Predictions of a model fitted to DFT for real and hypothetical materials:

With ML-r2SCAN+rVV10, we obtain for a-Al<sub>0.49</sub>Ga<sub>0.21</sub>Hf<sub>0.18</sub>Sn<sub>0.12</sub>O<sub>1.65</sub> (remark: a learned potential made the glass) a Young's modulus of 146 GPa.

With ML-r2SCAN+rVV10, we obtain for amorphous Zr61Hf20W19 oxide (remark: a learned potential made the glass) a Young's modulus of 111 GPa.

With ML-r2SCAN+rVV10, we obtain for a-Ti<sub>0.51</sub>La<sub>0.33</sub>Sc<sub>0.16</sub>O<sub>1.75</sub> (remark: a learned potential made the glass) a Young's modulus of 105 GPa.

Calculations on a-Sb<sub>0.39</sub>Se<sub>0.34</sub>P<sub>0.27</sub> with ML-r2SCAN+rVV10 (remark: a learned potential made the glass) yield a Young's modulus of 25.1 GPa.

With ML-r2SCAN+rVV10, we obtain for amorphous La53N47 at 2.652 g/cm³ (remark: a learned potential made the glass) a Young's modulus of 80 GPa.

With ML-r2SCAN+rVV10, we obtain for a-Si<sub>0.54</sub>Te<sub>0.25</sub>Ta<sub>0.21</sub>O<sub>2.1</sub> (remark: a learned potential made the glass) a Young's modulus of 63 GPa.

Calculations on a-Sb<sub>0.93</sub>Cu<sub>0.07</sub> with ML-r2SCAN+rVV10 (remark: a learned potential made the glass) yield a Young's modulus of 33.0 GPa.

With ML-r2SCAN+rVV10, we obtain for amorphous As40Ge33Se27 (remark: a learned potential made the glass) a Young's modulus of 33.7 GPa.

With ML-r2SCAN+rVV10, we obtain for a-Ba<sub>0.59</sub>Se<sub>0.29</sub>Si<sub>0.12</sub> (remark: a learned potential made the glass) a Young's modulus of 25.8 GPa.

With ML-r2SCAN+rVV10, we obtain for a-In<sub>0.35</sub>Sn<sub>0.25</sub>Hf<sub>0.21</sub>Ge<sub>0.19</sub>O<sub>1.82</sub> (remark: a learned potential made the glass) a Young's modulus of 113 GPa.

With ML-r2SCAN meta-GGA, we obtain for Mo<sub>0.58</sub>Ti<sub>0.26</sub>Y<sub>0.16</sub> metallic glass (remark: a learned potential made the glass; the modulus is about 15% above a fully relaxed glass's) a Young's modulus of 90 GPa.

With ML-r2SCAN+rVV10, we obtain for a-Se<sub>0.54</sub>Ge<sub>0.32</sub>Te<sub>0.14</sub> (remark: a learned potential made the glass) a Young's modulus of 17.1 GPa.

With ML-r2SCAN+rVV10, we obtain for amorphous tin indium gallium oxide (In/(Sn+In+Ga) = 0.45, Ga/(Sn+In+Ga) = 0.05) (remark: a learned potential made the glass) a Young's modulus of 119 GPa.

Calculations on Co<sub>0.63</sub>Al<sub>0.17</sub>Cr<sub>0.12</sub>B<sub>0.08</sub> metallic glass with ML-r2SCAN meta-GGA (remark: a learned potential made the glass; the modulus is about 15% above a fully relaxed glass's) yield a Young's modulus of 153 GPa.

Calculations on amorphous Hf64Si28Ni8 oxynitride with 48% N with ML-r2SCAN+rVV10 (remark: a learned potential made the glass) yield a Young's modulus of 154 GPa.

Calculations on a-Se<sub>0.41</sub>As<sub>0.33</sub>Ba<sub>0.26</sub> with ML-r2SCAN+rVV10 (remark: a learned potential made the glass) yield a Young's modulus of 24.7 GPa.